- rhombohedral silver potassium fluoride (Ag2K3F6) (R-3c): ML-r2SCAN minimum plasma frequency 0.16 eV